Machine-learning estimates, not calculations

{"formula": "AlN", "case": "Sc_Al-Ca_Al pair", "xc": "surrogate HSE", "binding energy (positive if they attract) (Fermi level at the valence band's top) [eV]": 0.06}
{"formula": "Si", "case": "Na_i-N_Si pair", "xc": "estimated HSE", "binding energy (positive if they attract) (N_Si(-1) + Na_i(+1) → N_Si–Na_i(0)) [eV]": 1.16}
{"formula": "monoclinic HfO2", "case": "N_i-Mn_i pair", "xc": "surrogate HSE", "binding energy (positive if they attract) (Mn_i(0) + N_i(-3) → Mn_i–N_i(-3)) [eV]": 0.56}
{"formula": "cubic In2O3", "case": "Si_In-Ca_In pair", "xc": "ML-estimated HSE", "binding energy (positive if they attract) (Fermi level at the conduction band's bottom) [eV]": 0.67}
{"formula": "GaP", "case": "Mg_Ga-B_Ga pair", "xc": "ML-estimated HSE", "binding energy (positive if they attract) (Fermi level at mid-gap) [eV]": 0.09}
{"formula": "HfZrO4", "sg": "Pc", "case": "Li on Hf's site next to Mg on Hf's site, an ordered alloy", "xc": "estimated HSE", "binding energy (positive if they attract) (Fermi level at the conduction band's bottom) [eV]": -0.75}
{"formula": "4H-SiC", "sg": "No. 186", "case": "O_Si-Br_C pair", "xc": "surrogate HSE", "binding energy (positive if they attract) (between neutral defects) [eV]": 4}
{"formula": "beta-Si3N4", "sg": "P63/m", "case": "As on N's site next to Te on N's site", "xc": "ML-predicted HSE", "binding energy (positive if they attract) (As_N(+2) + Te_N(+1) → As_N–Te_N(+3)) [eV]": -0.13}
{"formula": "α-quartz SiO2", "sg": "P3221", "case": "Li on Si's site next to interstitial Li", "xc": "surrogate HSE", "binding energy (positive if they attract) (Li_Si(+1) + Li_i(+1) → Li_Si–Li_i(+2)) [eV]": 0.15}
{"formula": "ZnGaInO4", "sg": "No. 10", "case": "V_O-Be_Zn pair, an ordered alloy", "xc": "estimated HSE", "binding energy (positive if they attract) (Fermi level at the valence band's top) [eV]": 0.21}
{"formula": "GaN", "case": "Sr_Ga-Fe_Ga pair", "xc": "ML-HSE", "binding energy (positive if they attract) (Fe_Ga(0) + Sr_Ga(+1) → Fe_Ga–Sr_Ga(+1)) [eV]": 0.4}
{"formula": "alpha-Al2O3", "sg": "No. 167", "case": "Co_i-F_O pair", "xc": "surrogate HSE", "binding energy (positive if they attract) (F_O(-1) + Co_i(-1) → F_O–Co_i(-2)) [eV]": 1.52}
{"formula": "GaAs", "case": "Sr_Ga-Ag_Ga pair", "xc": "estimated HSE", "binding energy (positive if they attract) (Ag_Ga(-2) + Sr_Ga(-1) → Ag_Ga–Sr_Ga(-3)) [eV]": -0.45}
{"formula": "monoclinic ZrO2", "case": "W_Zr-Sr_Zr pair", "xc": "ML-HSE", "binding energy (positive if they attract) (Sr_Zr(-2) + W_Zr(0) → Sr_Zr–W_Zr(-2)) [eV]": 0.18}
{"formula": "InP", "case": "O_i-Cr_i pair", "xc": "surrogate HSE", "binding energy (positive if they attract) (Cr_i(0) + O_i(0) → Cr_i–O_i(0)) [eV]": 0.37}
{"formula": "molybdenite (MoS2)", "sg": "No. 194", "case": "Zr_Mo-Ga_Mo pair", "xc": "surrogate HSE", "binding energy (positive if they attract) (Ga_Mo(-2) + Zr_Mo(-2) → Ga_Mo–Zr_Mo(-4)) [eV]": -1.39}